Surrogate-model predictions for materials that may not exist.

compound; theory; remark; unrelaxed work of adhesion [J m⁻²]
Nb3Mg electrode on amorphous ZrO2; ML-r²SCAN; a learned potential made the glass; 2.43
MnSi3 electrode on amorphous ZrO2; ML-r²SCAN; a learned potential made the glass; 1.74
CrCa electrode on amorphous SiO2; ML-r²SCAN; a learned potential made the glass; 2.66
largely disordered Au3Pb electrode on amorphous HfSiO4; ML-r²SCAN; a learned potential made the glass; 0.35